Calculated results with some random noise added

Compound & Space group & Case & Method & Remark & Result \\
\hline
monoclinic ZrO2 & P21/c & substitutional Ga on the Zr site paired with the Ge-on-Zr substitution at nearest-neighbour distance & approximate HSE06 & the host may rearrange around Ga_Zr–Ge_Zr(+1) & +1/0 level relative to the VBM 0.59 eV \\
4H-SiC & - & H_i interstitial beside a vacant Si site & approximate HSE06 & v_Si–H_i can rearrange into a lower defect & E(-2/-3) − E_VBM 2.47 eV \\
cubic In2O3 & - & interstitial F beside a F_i interstitial & approximate HSE06 & F_i–F_i(+1) can rearrange into a lower defect; F_i–F_i(0) can rearrange into a lower defect; F_i–F_i can rearrange into a lower defect & E(+1/0) − E_VBM 0.01 eV \\
Si2N2O & Cmc21 & B_Si-V_N pair & approximate HSE06 & B_Si–v_N(+2) can rearrange into a lower defect; B_Si–v_N can rearrange into a lower defect & transition level for +2/0 relative to the VBM 1.44 eV \\
wurtzite GaN & P63mc & nearest-neighbour configuration of the C-on-N substitution and C occupying one Ga site & approximate HSE06 & - & location of ε(+1/0) above the valence band edge 0.87 eV \\
SiGe, ordered as zinc blende (the real alloy is random) & - & P occupying one Si site and the P_Si substitutional defect on neighbouring sites & approximate HSE06 & P_Si–P_Si(+2) can rearrange into a lower defect; P_Si–P_Si can rearrange into a lower defect & +2/+1 ionization level above the VBM 0.53 eV \\